Neural-network predictions for known or invented materials

With ML-HSE06 hybrid DFT, we obtain for Ir3RhO6 in P-1 an estimated band gap of 1.02 eV. Calculations on Yb2InFeO6 in P21/c with ML-HSE06 hybrid DFT yield an estimated band gap of 3.58 eV. Calculations on Pr2Pa3Tl9Cr2Cd6Se24 in C2/m with ML-HSE06 hybrid DFT (remark: 4f levels left out) yield an estimated band gap of 1.27 eV. With ML-HSE06 hybrid DFT, we obtain for In3AlTi2Mg2O12 in P4/mmm an estimated band gap of 3.84 eV. Calculations on AlScCa3Sb4 in C2/c with ML-DD-RSH-CAM with spin-orbit coupling yield an estimated band gap of 0.60 eV. With ML-HSE06 hybrid DFT, we obtain for Ta2Li2SO9 in R3c an estimated band gap of 4.99 eV. Calculations on Mo2NiO7 in P2_12_12_1 with ML-GW (G0W0 from r²SCAN) yield an estimated band gap of 3.33 eV. Calculations on Hf2Te2XeO2F18 in P2_1 with ML-DD-RSH-CAM with spin-orbit coupling yield an estimated band gap of 8.13 eV.